Surrogate-model predictions

tetragonal Pt3Ge(101) deposited on cubic Fe(110)
functional: ML-r2SCAN+rVV10
work of separation per unit area: 4.09 J m-2

B2 LiTl(100) deposited on rutile-type RuO2(100)
functional: ML-r2SCAN+rVV10
work of separation per unit area: 2.51 J m-2

Im-3m Fe(100) on P42/mnm SnO2(101)
functional: ML-r2SCAN+rVV10
remark: this method failed a lab check: work of separation
work of separation per unit area: 2.61 J m-2

orthorhombic CaTi2O4(001) deposited on hexagonal NbSe2(0001)
functional: ML-r2SCAN+rVV10
work of separation per unit area: 1.72 J m-2

orthorhombic antiperovskite Ba3GeO(010) deposited on kesterite-type Cu2ZnSnS4(001)
functional: ML-r2SCAN+rVV10
work of separation per unit area: 1.66 J m-2

Ta(110) on NbC(110) (rock salt structure)
functional: ML-r2SCAN+rVV10
remark: this method has passed no lab check, and failed one on pairs that react
interface separation energy: 5.17 J m-2

t-HfO2(100) deposited on pyrochlore Gd2Sn2O7(110)
functional: ML-r2SCAN+rVV10
work of separation per unit area: 1.96 J m-2

Pa-3 RuSe2(100) on Pnnm RuP2(101)
functional: ML-r2SCAN+rVV10
work of separation per unit area: 2.61 J m-2

P63/mmc Zr(0001) on P4/mmm PdHg(110)
functional: ML-r2SCAN+rVV10
work of separation per unit area: 3.39 J m-2

orthorhombic TiGe2(010) deposited on cubic CsAu(100)
functional: ML-r2SCAN+rVV10
remark: this method failed a lab check: work of separation
work of separation per unit area: 1.23 J m-2

monoclinic TaS3(10-2) deposited on γ-Ni(100)
functional: ML-r2SCAN+rVV10
work of separation per unit area: 2.13 J m-2

hexagonal AuSn(0001) deposited on monoclinic MoO2(010)
functional: ML-r2SCAN+rVV10
work of separation per unit area: 0.77 J m-2